Estimates from a network trained on simulations for real and hypothetical materials:

tetragonal Zn5Nd2Ge3(001) surface [P4mm, tetragonal] was studied in ML-r2SCAN meta-GGA, where its work function Φ equals 3.92 eV.